ML estimates for known or invented materials (not calculations).

crystal & space group & case & theory & remark & result \\
\hline
amorphous S94Ti6 oxide & - & - & ML-HSE06 & a learned potential made the glass & estimated band gap (tail states included) 4.50 eV \\
SrCaAu$_{2}$O$_{4}$ & C2/c, monoclinic & - & ML-r2SCAN & - & electron effective mass m* 0.84 m_0 \\
NaSbO3/KTaO3 on LaGaO3(001) & - & - & an ML model of a dielectric-dependent hybrid + SOC & this method failed a lab check & barrier height for electrons going from NaSbO$_{3}$ to KTaO$_{3}$ 1.00 eV \\
a-P$_{2}$O$_{5}$ gate dielectric on 1L-WS$_{2}$ & - & - & ML-r²SCAN with hybrid band edges & a learned potential made the glass; this method failed a lab check & barrier height for electrons going from WS$_{2}$ to P$_{2}$O$_{5}$ 2.28 eV \\
Ba$_{3}$TiAg$_{2}$PtO$_{8}$ & R-3m, rhombohedral & - & ML-HSE06 & - & ε$_{inf}$ 4.86 \\
NaLi$_{2}$Pa$_{3}$W$_{3}$O$_{15}$ & C2/c, monoclinic & - & ML-r2SCAN & - & electron effective mass m* 8.4 m_0 \\
Fr$_{3}$KPt$_{2}$BiSb$_{3}$ & P2$_{1}$/m, monoclinic & - & ML-r²SCAN+rVV10 & - & modulus of elasticity in shear 7.2 GPa \\
ScAg on top of GaN(000-1) & - & - & ML-r²SCAN with HSE06 band edges & this method failed a lab check & n-type SBH 0.31 eV \\
FeLaO$_{3}$ & R3c, rhombohedral & - & ML-HSE06 & - & ε$_{inf}$ 5.26 \\
VNb$_{4}$(1 0 0) & I4/m, tetragonal & - & ML-r2SCAN & - & specific surface energy 2.43 J/m2 \\
IrSbS$_{3}$(1 0 0) & Pnma, orthorhombic & - & ML-r2SCAN & - & VBM depth below vacuum 5.12 eV \\
Ba2MgZnBr4F4 & Pna21 & - & ML-r²SCAN+U and HSE06 & - & ε$_{inf}$ 2.92 \\
VNi2Ga on CdS(000-1) & - & - & ML-r2SCAN & - & interfacial energy γ 0.19 J/m2 \\
Cd$_{2}$Si & Fm-3m, cubic & - & ML-r2SCAN & - & modulus of elasticity in shear 22.4 GPa \\
Sc$_{2}$Co$_{2}$Zn & P4/mbm, tetragonal & - & ML-r2SCAN & - & enthalpy of formation -0.22 eV/atom \\
AcVO$_{4}$ & Cmc2$_{1}$, orthorhombic & neutral missing O atom (Va$_{\mathrm{O}}$), under oxygen-rich conditions & ML-r2SCAN & - & defect formation enthalpy ΔH$_{f}$ 3.66 eV \\